crystal & method & remark & result \\
\hline
amorphous Si67B28Al5 oxide & ML-r2SCAN with HSE06's shift & a learned potential made the glass; this method failed a lab check & predicted optical gap E$_{opt}$ from Tauc extrapolation 8.01 eV \\
NiSeS in bilayer form & ML-r2SCAN+rVV10 & this method failed a lab check & work of separation 0.495 J m-2 \\